formula	method	remark	CBO (In0.25Ga0.75As0.0625P0.9375 relative to In0.375Ga0.625As) [eV]
In0.375Ga0.625As/In0.25Ga0.75As0.0625P0.9375 on In0.125Ga0.875P(001)	ML-HSE06 + spin-orbit coupling	this method failed a lab check	0.51